Q: What does ML-r2SCAN meta-GGA give for MgCu₆Zn₅ [P4mm, tetragonal]?
A: The R(550 nm) is 62 %.

Q: What does ML-r2SCAN meta-GGA give for Y30Sc2Co2Si19P [P4/mbm]?
A: The R(550 nm) is 46 %.

Task: estimate the ML-r2SCAN meta-GGA result for NiAu₂Al₃ [P4̄3n, cubic].
Answer: R(550 nm) 58 %

Task: estimate the ML-r2SCAN meta-GGA result for PdRhBi [P3m1].
Answer: R(550 nm) 56 %

Task: estimate the ML-r2SCAN meta-GGA result for La₃Ag₂Al [R3̄, rhombohedral].
Answer: R(550 nm) 58 %

Q: What does ML-r2SCAN meta-GGA give for Hf₅Ti₄Al₂ZnIn₂ [C2/m, monoclinic]?
A: The R(550 nm) is 54 %.

Q: What does ML-r2SCAN meta-GGA give for Nb₆RuPt [Pm3̄, cubic]?
A: The R(550 nm) is 67 %.

Task: estimate the ML-r2SCAN meta-GGA result for HfTiCu₂ [P4/mmm, tetragonal].
Answer: R(550 nm) 47 %

Q: What does ML-r2SCAN meta-GGA give for SrMg2Ga2 [P4/nmm]?
A: The R(550 nm) is 48 %.

Q: What does ML-r2SCAN meta-GGA give for Zr₃TiIn₃Co₂ [R3̄m, rhombohedral]?
A: The R(550 nm) is 53 %.

Q: What does ML-r2SCAN meta-GGA give for Ca₄MgIr [C2/c, monoclinic]?
A: The R(550 nm) is 61 %.

Q: What does ML-r2SCAN meta-GGA give for LaPt₂InAs [P4/nmm, tetragonal]?
A: The R(550 nm) is 44 %.

Q: What does ML-r2SCAN meta-GGA give for HfRuO₂B [P4/mmm, tetragonal]?
A: The R(550 nm) is 41 %.

Q: What does ML-r2SCAN meta-GGA give for Sc10Sn2Rh3Se20 [C2/m]?
A: The R(550 nm) is 36 %.

Task: estimate the ML-r2SCAN meta-GGA result for Sr₆PdAu [R3̄, rhombohedral].
Answer: R(550 nm) 66 %

Task: estimate the ML-r2SCAN meta-GGA result for Pu₃Al₅ [P4/mmm, tetragonal].
Answer: R(550 nm) 57 %